Within ML-r2SCAN, Au6 La5 Zr1 in Cmmm, No. 65 is found to have a plasma energy of 4.03 eV.
Te on Sb's site in SbI3 in R-3 was studied in ML-r2SCAN+rVV10 with HSE06 band edges (remark: further charges may be stable), where its transition level ε(0/−1) measured from the VBM equals 1.33 eV.
Cu3 Er2 Rb1 Se5 in P-1, No. 2 was studied in ML-r2SCAN and HSE06, where its high-frequency relative permittivity equals 6.79.
Within ML-r2SCAN, the (111) face of Co3 Fe1 Re2 Rh2 V2 in Amm2, No. 38 is found to have a specific surface energy of 2.85 J m⁻².